Q: What does ML-DFT (r2SCAN) give for RbSbBrF3 (I-42m)?
A: The static dielectric constant κ is 13.3.